# Properties predicted by machine learning for possibly hypothetical materials (not simulated directly)

formula, space group, theory, effective mass of electrons [m_e]
CuSrBaH4F, "Ama2, #40", ML-r²SCAN+rVV10, 0.75